Learned estimates of DFT results for materials that may not exist (not simulated directly):

Sm3MnGaS7 (P63)
functional: ML-r2SCAN
remark: without LO-TO splitting
highest phonon wavenumber at q = 0 (without LO–TO splitting): 389 1/cm

barium selenite (No. 62)
functional: ML-r2SCAN
heat of formation: -2.1 eV atom⁻¹

a-La$_{2}$O$_{3}$-HfO$_{2}$ (40 mol% HfO$_{2}$, balance La$_{2}$O$_{3}$)
functional: ML-r2SCAN+rVV10
remark: a learned potential made the glass
elastic modulus: 89 GPa

CuInO(VO$_{4}$) (No. 62)
functional: ML-r2SCAN
shear elastic modulus: 44 GPa

amorphous In65Sn23Si12 oxide
functional: ML-r2SCAN
remark: a learned potential made the glass
static relative permittivity ε$_{r}$: 14

Mn$_{4}$Ag$_{6}$Se$_{5}$O$_{15}$ (No. 22), Ag vacancy (v$_{\mathrm{Ag}}$) diffusion, ion charge: 2, path: the easiest
functional: ML-r2SCAN on a learned potential's paths
migration barrier E$_{m}$: 0.5 eV

Ba$_{4}$Al$_{2}$Ni$_{3}$Ge$_{8}$ (No. 107)
functional: ML-r2SCAN
Drude plasma frequency: 3.2 eV

LaInO$_{3}$/KTa$_{0.5}$Nb$_{0.5}$O$_{3}$ heterojunction on BaSn$_{0.75}$Ge$_{0.25}$O$_{3}$(001)
functional: an ML model of a dielectric-dependent hybrid with spin–orbit coupling
remark: this method failed a lab check
CBO (KTa$_{0.5}$Nb$_{0.5}$O$_{3}$ relative to LaInO$_{3}$): -1.7 eV